Surrogate-model predictions

rutile SnO2, La–Ga defect pair (La_Sn–Ga_Sn)
functional: surrogate hybrid DFT (HSE06)
association energy (neutral pair from neutral constituents, energy cost of separating the pair): 1.12 eV

zincite (ZnO), N–Al defect pair (N_O–Al_Zn)
functional: ML-estimated hybrid DFT (HSE06)
remark: shallow levels aren't counted
(+1/0) donor level above the valence band: 0.57 eV

cubic CaF2, Na–Ti defect pair (Na_i–Ti_Ca)
functional: estimated hybrid DFT (HSE06)
remark: shallow levels aren't counted
(+1/0) donor level above the valence band: 8.3 eV

zinc-blende GaAs, vacancy–As defect pair (V_Ga–As_Ga)
functional: estimated hybrid DFT (HSE06)
remark: shallow levels aren't counted
(0/-1) acceptor level above the valence band: 0.38 eV

α-Ge, Zn–Zn defect pair (Zn_Ge–Zn_Ge)
functional: ML-predicted hybrid DFT (HSE06)
association energy (neutral pair from neutral constituents, energy cost of separating the pair): -0.11 eV

Si2N2O (space group Cmc21), F on N's site next to S on O's site
functional: ML-estimated hybrid DFT (HSE06)
association energy (F_N[-2] + S_O[0] ⇌ (F_N-S_O)[-2], energy cost of separating the pair): 1.06 eV

2H-MoS2 (space group P6_3/mmc), Lu–F defect pair (Lu_Mo–F_S)
functional: ML-predicted hybrid DFT (HSE06)
association energy (neutral pair from neutral constituents, energy cost of separating the pair): 1.87 eV

tetragonal SrTiO3, Si–Ca defect pair (Si_Sr–Ca_Ti)
functional: ML-hybrid DFT (HSE06)
remark: shallow levels aren't counted
(0/-1) acceptor level above the valence band: 3.24 eV